Surrogate-model predictions for materials that may not exist (not first-principles results):

ML-r²SCAN run on orthorhombic Zn2TiO4 (zinc orthotitanate) (space group Pnma) finished: E = 70 GPa
ML-r²SCAN run on orthorhombic Ca3Si10Ru3Rh (space group Pnnm) finished: E = 189 GPa